Surrogate-model predictions

## ZrO2 (P21/c), Cr migration by the interstitial mechanism, monoclinic, charge +1
estimated r2SCAN results
kinetic barrier to long-range diffusion: 2.64 eV

## polar orthorhombic HfO2, interstitial vanadium diffusion, charge state +3
surrogate HSE06 results
migration barrier: 2.73 eV

## TaC (Fm-3m), vacancy-mediated Zr diffusion, rock-salt, on Ta's site, paired with a vacancy of Ta
ML-predicted r2SCAN results
diffusion barrier: 4.93 eV

## SiC (F-43m), vacancy-mediated Cr diffusion, 3C, on Si's site, paired with a vacancy of Si, charge +3
surrogate HSE06 results
activation energy for migration: 5.65 eV